ML-G0W0 with spin-orbit coupling predicts that KNbWO6 (Ima2) has an estimated Eg of 4.9 eV. ML-HSE06 gives Pr3Sm2V2O12 (Cmmm) (remark: 4f levels left out) an estimated Eg of 2.2 eV. ML-HSE06 predicts that ZnCoP2O7 (C2) has an estimated Eg of 5.0 eV. ML-HSE06 predicts that Zr2ZnAg9Ge5 (P-4b2) has an estimated Eg of 0.0 eV. ML-HSE06 predicts that Tm2Hg (Pnma, no. 62) (remark: 4f levels left out) has an estimated Eg of 0.0 eV. ML-HSE06 predicts that Cd2Hg4H6S9 (P-421c, no. 114) has an estimated Eg of 2.2 eV. ML-DD-r2SCANH with spin-orbit coupling predicts that Sr5Nb4O15 (P-3m1, no. 164) has an estimated Eg of 4.9 eV. ML-HSE06 predicts that WMoO5 (Pc, no. 7) has an estimated Eg of 0.6 eV. ML-HSE06 predicts that Na5BiS4 (Immm, no. 71) has an estimated Eg of 2.4 eV. ML-HSE06 gives MoKAsS (R3m) an estimated Eg of 1.2 eV. ML-HSE06 gives PbCr2PaBr8 (P2/m) an estimated Eg of 2.0 eV. ML-HSE06 predicts that RbTlSnF4 (I4mm, no. 107) has an estimated Eg of 3.7 eV. ML-HSE06 predicts that Na2LiTh3S6 (C2/m, no. 12) has an estimated Eg of 0.0 eV. ML-HSE06 gives CsIF6 (cesium hexafluoroiodate(V)) (R-3, no. 148) an estimated Eg of 5.3 eV. ML-HSE06 predicts that SrSc2TiS6 (C2/m) has an estimated Eg of 1.9 eV. ML-HSE06 predicts that CsBaPS4 (Pnma) has an estimated Eg of 3.4 eV.